Surrogate-model predictions

{"compound": "Hf0.5Zr0.5O2 in hafnia's polar orthorhombic form, with Hf and Zr in alternate (001) planes", "system": "1NN complex of interstitial Be with a single Li atom replacing Zr", "method": "ML-predicted HSE06", "charge-neutral pair binding energy [eV]": 7.73}